tetragonal AgCuCdGeSe<sub>4</sub> in I-4, #82, Mg at the Cu position (Mg<sub>Cu</sub>) by ML-DFT-HSE06 (remark: further charges may be stable) → transition level above valence band (+1/0) 0.78 eV
monoclinic HfO<sub>2</sub> in P2<sub>1</sub>/c, #14, W at the Hf position (W<sub>Hf</sub>) by ML-PBE0 (remark: further charges may be stable) → transition level above valence band (+1/0) 3.74 eV